Estimates, from a fitted model

# ML-estimated cell parameter c [Å]; ML-estimated Young's modulus [gigapascals]; ML-estimated total thermal conductivity [W m⁻¹ K⁻¹]
hexagonal GeMnTi (P-62m, No. 189) = 3.829 197 6.9
hexagonal Co7La2 (P63/mmc, No. 194) = 11.72 89 10
Ti5Ga0.56Ge2.44 (P63/mcm) = 5.15 204 6.9
hexagonal Al3CoY10 (P63/mmc, No. 194) = 8.61 78 1.1
tetragonal In0.98Si0.02 (I4/mmm, No. 139) = 5.88 16.9 61
rhombohedral Al6Dy2P4Pt (R-3m, No. 166) = 37.92 127 13
Rb2Re2S5 (R-3c) = 10.66 29.8 1.3
Dy0.18Y0.82MnO3 (P63cm) = 11.15 189 3.4
Lu0.39Gd0.61VO4 (I41/amd) = 6.25 130 7.0
tetragonal BaCaFeO5Tb (P4mm, No. 99) = 9.61 154 2.7
hexagonal CdCoO8Ru3 (P63mc, No. 186) = 9.51 155 4.0
tetragonal CaSi2Y2 (I4/mmm, No. 139) = 7.16 120 7.3
AsN (I41md) = 7.03 105 18
rhombohedral Co3H6O14S2Tl (R32, No. 155) = 14.49 66 1.8
hexagonal Cs3F7O2Si2 (P63/mmc, No. 194) = 11.81 25.8 0.9
tetragonal MnPt0.29Pd4.71P (P4/mmm, No. 123) = 7.09 153 21
PrScSi (P4/nmm) = 11.73 104 5.1
hexagonal Dy6RuSb2 (P-62m, No. 189) = 4.832 88 2.9
rhombohedral AgCl6Mo (R-3, No. 148) = 16.76 23.4 0.8
tetragonal Ca2FeLiO3Se (P4/nmm, No. 129) = 12.55 111 4.0
rhombohedral AgFeI12La6 (R-3, No. 148) = 14.43 25.2 0.60
hexagonal C8H3NO2 (P-6m2, No. 187) = 8.16 20.9 4.1
Gd3Co29Al4Te10 (P4/nmm) = 9.18 132 5.5
tetragonal O9Sb2Si2 (P41212, No. 92) = 8.58 119 7.9